Surrogate-model predictions for possibly hypothetical materials (not simulated directly):

crystal  symmetry  case  method  remark  result
SrMg16Al12  I-43m  -  ML-DFT-r2SCAN  -  Drude plasma energy ħΩ_p 4.0 eV
Ca8Hg7As6Se6  Cm  (001) surface  ML-DFT-r2SCAN  -  specific surface energy 0.4 J m⁻²
amorphous S65Y35 oxynitride with 22% N  -  -  ML-DFT-HSE06  a learned potential made the glass  estimated E_gap (incl. tail states) 4.5 eV
PGaSe4(100) surface  I-4  -  ML-r2SCAN+rVV10  -  ionization potential 5.9 eV
BaSr2Pd4O9  I-4  -  ML-DFT-r2SCAN  -  estimated VBM–CBM gap 0.1 eV
junction between SrZr0.75Sn0.25O3 and LaScO3 on a (001) SrZr0.25Sn0.75O3 substrate  -  -  an ML model of a dielectric-dependent hybrid with spin–orbit coupling  this method failed a lab check  valence-band offset (SrZr0.75Sn0.25O3 minus LaScO3) -0.6 eV
BiInTe2  R-3m  -  ML-HSE06+D3  -  formation energy from the elements -0.3 eV/atom
Cs2Bi3C16S3  P2_1/m  -  ML-r2SCAN+rVV10  -  estimated VBM–CBM gap 0.0 eV
PdS2 monolayer in contact with ZrN(100)  -  -  ML-r2SCAN+rVV10 with HSE06 band edges  this method failed a lab check  electron Schottky barrier 0.9 eV
InPd6As4(100) surface  Pmm2  -  ML-DFT-r2SCAN  -  specific surface energy 0.8 J m⁻²
amorphous Y2Zr2O7 on SiGe  -  -  ML-r2SCAN with hybrid band edges  a learned potential made the glass; this method failed a lab check  electron tunneling barrier 1.9 eV
In(101) coating on M′-fergusonite-structured YTaO4(−111)  -  -  ML-r2SCAN+rVV10 with HSE06 band edges  -  electron Schottky barrier 1.4 eV
Lu2TlV3Se9O2  C2/c  -  ML-DFT-r2SCAN  -  electronic part of the relative permittivity (ε_el) 7.5
ScHf3Mn8  Cm  -  ML-DFT-r2SCAN  -  room-temperature resistivity 83 micro-ohm cm
PdZn  Cmmm  -  ML-DFT-r2SCAN  -  formation energy from the elements -0.6 eV/atom
KBa2Cr2F11  I4/mmm  -  ML-r2SCAN+U  -  G 20 GPa